Approximate values from a learned model for possibly hypothetical materials (not calculations)

ML-r²SCAN+rVV10 with HSE06 band edges run on Ag(110)/SrZn₂As₂(0001) contact (remark: this method failed a lab check) finished: Φ_Bp = 0.41 eV
ML-r²SCAN+rVV10 with HSE06 band edges run on Ru(0001)/MgF₂(110) contact (remark: this method failed a lab check) finished: Φ_Bp = 6.53 eV
ML-r²SCAN+rVV10 with HSE06 band edges run on Pd(100)/LaYO₃(001) contact (remark: this method failed a lab check) finished: Φ_Bp = 2.57 eV
ML-r²SCAN+rVV10 with HSE06 band edges run on MgB₂(101̄0)/ScAl₃C₃(0001) contact, lattice match 2 (remark: this method failed a lab check) finished: Φ_Bp = 0.02 eV
ML-r²SCAN+rVV10 with HSE06 band edges run on ScAl₃(110)/CdP₂(010) contact (remark: this method failed a lab check) finished: Φ_Bp = 1.06 eV
ML-r²SCAN+rVV10 with HSE06 band edges run on P63/mmc Nb4AlC3(0001) on Pm-3m CsAu(110) (remark: this method failed a lab check) finished: Φ_Bp = 1.00 eV
ML-r²SCAN+rVV10 with HSE06 band edges run on ZrSi₂(021)/MgSe₂(110) contact (remark: this method failed a lab check) finished: Φ_Bp = 1.37 eV
ML-r²SCAN+rVV10 with HSE06 band edges run on tetragonal MoO₂(100)/BiS₂(101̄) contact (remark: this method failed a lab check) finished: Φ_Bp = 0.54 eV
ML-r²SCAN+rVV10 with HSE06 band edges run on Fm-3m Co(111) on R-3m RbSmO2(0001) (remark: this method failed a lab check; 4f levels left out) finished: Φ_Bp = 0.70 eV
ML-r²SCAN+rVV10 with HSE06 band edges run on ScAl₃(110)/Rb₂PtS₂(001) contact (remark: this method failed a lab check) finished: Φ_Bp = 1.54 eV
ML-r²SCAN+rVV10 with HSE06 band edges run on Ti(0001)/MgBr₂(0001) contact (remark: this method failed a lab check) finished: Φ_Bp = 4.68 eV
ML-r²SCAN+rVV10 with HSE06 band edges run on I4/mmm In(110) on P63/mmc MnTe(0001) (remark: this method failed a lab check) finished: Φ_Bp = 0.38 eV
ML-r²SCAN+rVV10 with HSE06 band edges run on Fm-3m NbC(100) on F-43m InAs(111)A (remark: this method failed a lab check) finished: Φ_Bp = 0.45 eV
ML-r²SCAN+rVV10 with HSE06 band edges run on P-3m1 Ta2C(10-10) on F-43m GaAs(110) (remark: this method failed a lab check) finished: Φ_Bp = 0.65 eV
ML-r²SCAN+rVV10 with HSE06 band edges run on VB(001)/AgScO₂(0001) contact (remark: this method failed a lab check) finished: Φ_Bp = 1.73 eV
ML-r²SCAN+rVV10 with HSE06 band edges run on Au(111)/ZnSnO₃(112̄0) contact (remark: this method failed a lab check) finished: Φ_Bp = 2.68 eV